These calculated values have been blurred a little, so none is exact

[approximate HSE06] α-Al2O3, N-on-O substitution adjacent to Zr substituting for Al: pair binding energy (N_O(-1) + Zr_Al(0) → N_O–Zr_Al(-1)) = 0.75 eV
[approximate HSE06] 4H-SiC, F_C substitutional defect immediately neighbouring the P_C substitutional defect (remark: F_C–P_C(+4) may not be converged): fixed-charge binding energy (q = +4) = -1.28 eV